ML-RPBE predicts that the (001) surface plane of YNi5Pd7 [Imm2] has a DFT-RPBE CO adsorption energy of -1.4 eV.
ML-RPBE gives the (110) surface plane of FeGa7Sb8 [F-43m] a H adsorption energy (RPBE) of 0.2 eV.